Neural-network predictions (not simulated directly).

Calculations on Ba3RuO5 (space group C2/m) with ML-DFT (r2SCAN) yield a rigidity modulus of 40 GPa.
With ML-DFT (r2SCAN), we obtain for CaYCo4Ge4 (space group P4/mmm) a rigidity modulus of 72 GPa.
With ML-DFT (r2SCAN), we obtain for GeNb(PO4)3 (space group Cm) a rigidity modulus of 54 GPa.
Calculations on Bi2ZrRu3 (space group P4/mmm) with ML-DFT (r2SCAN) yield a rigidity modulus of 47 GPa.